Estimates, from a fitted model

# ML-estimated work function [electronvolts]; ML-estimated melting point T_m [kelvin]; ML-estimated mean atomic volume [Å^3]; ML-estimated modulus of compression [gigapascals]
ZrS1.6Se0.4 is 5.3, 1600, 23.1, 38.2
Na6Fe3N4 is 3.0, 1100, 15.58, 51
scandium manganese bismuth sulfide Sc2Mn3Bi6S15 is 4.8, 1200, 22.8, 48.9
barium oxide BaO6 is 4.9, 610, 15.70, 24.4
In2Si3F7 is 4.7, 470, 17.77, 15.9
lanthanum strontium boride La0.83Sr0.17B6 is 2.5, 2900, 10.34, 169
calcium strontium cobalt arsenide Ca0.95Sr0.05Co1.86As2 is 4.3, 1400, 16.67, 66
titanium nitride Ti2N3 is 4.3, 2100, 9.77, 262
gadolinium silicide GdSi2 is 4.0, 1800, 18.61, 91
SrBr6 is 5.3, 450, 34.6, 11.4
BiBr3C5H12Te2 (P21/c) is 4.8, 460, 15.35, 11.0
SiS is 5.1, 1200, 21.6, 28.2
Cs2AgBiBr5.51I0.49 is 5.0, 820, 36.8, 22.7
manganese palladium copper antimonide MnPd0.1Cu0.9Sb is 4.4, 1100, 19.12, 63
zinc tin nitride Zn0.8Sn1.2N2 is 4.8, 1500, 13.56, 134
SbSe6Br0.04I0.96F6 is 5.6, 500, 23.3, 16.1
Si0.51Ge0.49 is 4.9, 1400, 21.2, 86
iron platinum selenide Fe0.94Pt0.06Se is 5.0, 1200, 18.84, 34.6
InOCl is 5.4, 1400, 19.05, 37.2